ML estimates (not calculations):

When an In0.4375Ga0.5625Sb/AlAs0.375Sb0.625 heterostructure grown on InAs(001) is calculated with ML-HSE06+SOC (remark: this method failed a lab check), the barrier height for holes going from In0.4375Ga0.5625Sb to AlAs0.375Sb0.625 is 0.74 eV.
We ran an ML model of a dielectric-dependent hybrid+SOC on SrHf0.75Ti0.25O3/Ba0.5Pb0.5TiO3 on Ca0.5Pb0.5HfO3(001) (remark: this method failed a lab check) and found that its barrier height for holes going from SrHf0.75Ti0.25O3 to Ba0.5Pb0.5TiO3 is -1.12 eV.
We ran ML-r²SCAN with HSE06 band edges on Br on O's site in SrZr4(PO4)6 in R-3 (remark: further charges may be stable) and found that its (+/0) defect level above the top of the valence band is 4.39 eV.
We ran ML-r2SCAN on Hf2CrHgAl3 in P6mm and found that its bulk modulus B is 117 GPa.
When a stack of two BiSbS3 monolayers is calculated with ML-r²SCAN+rVV10 (remark: this method failed a lab check), the ideal work of separation is 0.276 J/m2.
When triclinic CuCd2P2O8 in P-1 is calculated with ML-r²SCANh, the high-frequency relative permittivity is 3.02.
We ran ML-r²SCAN+rVV10 on the (130) orthorhombic Mn2CoSeS2 surface in C222_1 and found that its surface energy σ is 0.68 J/m2.
When the (130) surface of MoNi3 in P21/m is calculated with ML-r2SCAN, the electron work function is 4.90 eV.
When tetragonal MgCs3F5 in I4/mcm is calculated with ML-r2SCAN, the modulus of rigidity is 12.1 GPa.
When the (001) orthorhombic InCa3P3 surface in Pnma (from the bulk band edges) is calculated with ML-HSE06, the ionization potential is 2.79 eV.
When monoclinic Si5Se7 in C2/m is calculated with ML-r²SCAN+rVV10, the modulus of rigidity is 11.9 GPa.
When a V_Si center in orthorhombic GaMnSi in Fdd2 (in the growth that favours it most) is calculated with ML-r²SCAN with HSE06 band edges (remark: further charges may be stable), the formation energy with the Fermi level at midgap is 1.05 eV.
When a Gd_Cu center in hexagonal CuLa3GeS7 in P6_3 is calculated with ML-r²SCAN with HSE06 band edges (remark: further charges may be stable; 4f levels left out), the (0/-) defect level above the top of the valence band is 2.44 eV.
We ran ML-r²SCAN with HSE06 band edges on an Y5Si3 contact to H-terminated diamond(111) (remark: this method failed a lab check) and found that its Schottky barrier Φ_n is 3.64 eV.
When monoclinic BiBaSe3 in C2/m is calculated with ML-r²SCAN+rVV10, the estimated band gap E_g is 0.76 eV.
We ran ML-r²SCAN+rVV10 with HSE06 band edges on Fddd Sc2S3(001) on Pnnm FeP2(010) and found that its barrier height for holes going from Sc2S3 to FeP2 is -0.21 eV.